Rough figures, taken from calculations and perturbed at random

| Crystal | Space group | Case | Method | 0/-1 level, VBM-referenced [eV] |
|---|---|---|---|---|
| o-HfO2 | Pca21 | Si on Hf's site next to Zr on Hf's site | approximate HSE06 | 5.29 |